Estimates, from a fitted model

Datasheet — ErCl2.97Br0.03
ML-estimated highest zone-center phonon frequency ........ 290 cm⁻¹
Datasheet — BeAl1.3917Cr0.0067Fe0.0016Rh0.6O4 [Pnma, no. 62]
ML-estimated highest zone-center phonon frequency ........ 880 cm⁻¹
Datasheet — K2NaIn0.99Ce0.01F6
ML-estimated highest zone-center phonon frequency ........ 520 cm⁻¹
Datasheet — SnPd0.9In0.1
ML-estimated highest zone-center phonon frequency ........ 240 cm⁻¹